- Ba1 Cd2 S3 [Cc, No. 9], Li_Cd center: ML-r²SCAN+rVV10, against HSE06's band edges ionization energy of the deepest defect level, measured from the nearer band edge 0.61 eV